Values estimated by a neural network:

Calculations on Li<sub>6</sub>LaTi<sub>3</sub>Sn<sub>17</sub> (space group Cmcm) with ML-r²SCAN yield a G of 32.3 GPa. With ML-r²SCAN, we obtain for La6Sn3O2 (space group C2/m) a formation enthalpy of -1.65 eV atom⁻¹. With ML-r2SCAN with HSE06 band edges, we obtain for the VNi<sub>2</sub>/Si(111) metal-semiconductor junction, with interfacial As (remark: this method failed a lab check) a Φ<sub>Bn</sub> of 0.47 eV. With ML-HSE, we obtain for amorphous Al oxynitride with 12% N (remark: a learned potential made the glass) an estimated band gap E<sub>g</sub> including band-tail states of 4.34 eV. With ML-r²SCAN, we obtain for the (As_Pt + Pt_As) defect complex in PtAs<sub>3</sub> (space group Im-3) (charge: 0) a swap energy ΔE<sub>swap</sub> for two nearby atoms of 2.30 eV. With ML-HSE, we obtain for NaTi<sub>5</sub>Te<sub>10</sub> (space group P-1) an estimated band-gap energy of 0.00 eV. Calculations on Zr<sub>2</sub>Cu<sub>6</sub>SnO<sub>12</sub> (space group Cmcm) with ML-r²SCAN yield a bulk modulus B<sub>0</sub> of 170 GPa. With ML-r²SCAN, we obtain for Ba<sub>6</sub>HfO<sub>8</sub> (space group Fm-3m) an effective mass of holes of 1.56 m0. With an ML model of the study of adsorption in HSE06 (starting from r2SCAN's structures), we obtain for the (12-32) surface of Mn2Fe6AuN9 (space group R-3m) an E<sub>ads</sub>(H) from HSE06 of -1.04 eV. With ML-r²SCAN, we obtain for calcium dissolved at low concentration in tantalum metal (space group Im-3m) an E<sub>sol</sub> relative to the pure solute element of 3.01 eV. Calculations on MgZnGe<sub>2</sub>P<sub>4</sub> (space group I-4) with ML-HSE06 with spin-orbit coupling where it matters, averaged at 300 K, over all directions yield an average hole effective mass (HSE06) of 0.47 m0. Calculations on amorphous As35Al34P31 oxide with ML-r²SCAN (remark: a learned potential made the glass) yield a total dielectric constant (electronic + ionic) of 5.88. Calculations on C<sub>16</sub>H<sub>22</sub>N<sub>4</sub>NiO<sub>10</sub>S<sub>2</sub> (space group P-1) with ML-HSE yield an estimated band-gap energy of 3.67 eV. With ML-r²SCAN, we obtain for niobium dissolved at low concentration in body-centered tetragonal indium an E<sub>sol</sub> relative to the pure solute element of 1.20 eV. With ML-GGA-PBEsol, we obtain for Nb3As (space group I-4) an electrical resistivity at 300 K of 212 μΩ-cm. With ML-r²SCAN, we obtain for a neutral N vacancy in ErNbN2 (space group P63/mmc) (N-rich) an E<sub>form</sub> of 4.47 eV.